Values estimated by a neural network for real and hypothetical materials

We ran ML-r²SCAN on MnInHfSe₃ (Cmcm, no. 63) and found that its resistivity times mean free path along worst axis is 151 ×10⁻¹⁶ Ω m².
When Ca₂Pd₃Sn₅ (Cmc2₁, no. 36) is calculated with ML-r²SCAN, the resistivity times mean free path along worst axis is 54 ×10⁻¹⁶ Ω m².